Approximate values from a learned model for possibly hypothetical materials.

We ran ML-DFT (r2SCAN) on Zr3Co3Mg2 in No. 193 and found that its largest intraband plasma frequency is 2.35 eV. We ran ML-DFT (r2SCAN) on Fe5CP2 in No. 55 and found that its largest intraband plasma frequency is 2.16 eV.